AlO(CO3) (No. 40) / ML-HSE06 / predicted band gap 5.6 eV